Surrogate-model predictions for materials that may not exist (not first-principles results):

formula; symmetry; system; method; ionization potential [eV]
Ca3(AsO4)2; Cmce; (001) facet; ML-r2SCAN+U+rVV10; 6.34
La2YB3O9; C2/c; (100) facet; ML-r²SCAN; 6.02
CaF2; Fm-3m; (110) surface; ML-r2SCAN+rVV10; 7.75
RbSeF5; Pnma; (210) facet; ML-r2SCAN+rVV10; 7.78
Pb2CaTeO6; C2; (001) facet; ML-r2SCAN+U; 5.24
CdGa2O4; I-4; (100) facet; ML-r²SCAN; 6.92
AgScZrSe4; P4_122; (001) facet; ML-r²SCAN; 5.71
RbPa3O2N4; P-3m1; (0001) facet; ML-r2SCAN+rVV10; 1.23